a-As₅₁Se₃₃Ge₁₆ by an ML model of a learned potential -> density 4.42 g/cm³
MnBaAsF in P4₂/nmc by ML-r²SCAN+rVV10 -> heat of formation -2.26 eV atom⁻¹
PaGaHgBr₆ in P-31c by ML-r²SCAN+rVV10 -> CBM effective mass 31 mₑ
crystalline MoAlN2 on amorphous HfSiO4 by ML-r2SCAN meta-GGA (remark: a learned potential made the glass) -> unrelaxed W_sep 1.68 J/m^2
InAl3SbAs3 in R3m by ML-r2SCAN meta-GGA -> hole effective mass 0.41 mₑ
a-SiO₂-Y₂O₃-La₂O₃ (molar ratio 75:20.6:4.4) by ML-r2SCAN meta-GGA (remark: a learned potential made the glass) -> formation energy per atom -3.28 eV atom⁻¹
P63/mmc YCuO2(11-20) on Fd-3m Ge(100) by ML-r²SCAN+rVV10 (remark: this method failed a lab check) -> interfacial work of separation 1.13 J/m^2
defect chalcopyrite ZnIn₂Se₄(100)/orthorhombic Rb₂P₃(011) junction by ML-r²SCAN+rVV10 (remark: this method failed a lab check) -> interfacial work of separation 0.49 J/m^2